This document contains no calculations or measurements, only machine-learned estimates of what each named method would give. Some random noise has been added.

Next is Li(110) deposited over F impurities at 6.7e14 cm⁻² on ZrN(001) (remark: this method has passed no lab check, and failed one on pairs that react), where ML-r²SCAN+rVV10 puts the work of adhesion (energy per area to part the interface into relaxed surfaces, leaving the impurity where the energy is lower) at 1.6 J m-2.
ML-r²SCAN+rVV10 puts the relaxed work of separation for Ag(111) deposited over Cl at 0.38 monolayer coverage on Ta-terminated tungsten carbide-structured TaN(101̄2) (remark: this method has passed no lab check, and failed one on pairs that react) at about 0.58 J m-2.
As for NiAl(110) deposited over 8.0 atoms of O per square nanometre on N-terminated tungsten carbide-structured TaN(101̄2) (remark: this method has passed no lab check, and failed one on pairs that react), the work of separation (relaxed, with the impurity staying on whichever surface gives the lower energy) with ML-r²SCAN+rVV10 comes out at 1.5 J m-2.
Property: separation energy per unit area (after relaxation, impurity kept on the side that minimizes the energy); system: Ti(0001) deposited over N at 13.5 atoms per nm² on CaF₂(111) (remark: not checked against measurements); ML-r²SCAN value: 0.0 J m-2.
For NiAl(110)/LaAlO₃(101̄0) with 0.83 ML of Al between film and substrate (remark: not checked against measurements), the work of separation at the ML-r²SCAN level of theory is about 0.79 J m-2.
Next is a layer of Sn(100) on a substrate of Pd₂Si(112̄1) with an amount of H equivalent to 1.08 ML sandwiched between them (remark: this method has passed no lab check, and failed one on pairs that react), where ML-r²SCAN+rVV10 puts the relaxed work of separation (impurity left on the energetically preferred surface) at 1.0 J m-2.
Note on the RuAl(110)-on-YF₃(001) interface carrying a sheet density of 4.6e14 O atoms per cm² (remark: not checked against measurements): work of separation with ML-r²SCAN is about 0.7 J m-2.
Modelling VN(110) coated with Au(001), with a sheet density of 1.3e15 S atoms per cm² at the boundary (remark: this method has passed no lab check, and failed one on pairs that react) with ML-r²SCAN+rVV10, one finds that the relaxed separation energy per unit area is 1.0 J m-2.
The entry for a film of Y(0001) on YF₃(010) with C at a dose of 5.4e14 cm^-2 at the interface (remark: this method failed a lab check: a work of adhesion's change between two substrates) records the ML-r²SCAN+rVV10 relaxed separation work (lower of the values for leaving the impurity on the film or on the substrate) as about 1.0 J m-2.
